Learned estimates of DFT results (not simulated directly):

Within ML-HSE06 + spin-orbit coupling, the interface of CdTe with In0.625Ga0.375As0.625Sb0.375, (001) orientation, at the in-plane lattice constant of GaAs0.1875Sb0.8125 (remark: this method failed a lab check) is found to have a band offset VBM(CdTe) − VBM(In0.625Ga0.375As0.625Sb0.375) of -0.2 eV.
Within ML-HSE06 + spin-orbit coupling, the interface of InxGa1−xAs (x = 0.875) with GaAs, (001) orientation, at the in-plane lattice constant of GaAs (remark: this method failed a lab check) is found to have a band offset VBM(In0.875Ga0.125As) − VBM(GaAs) of 0.3 eV.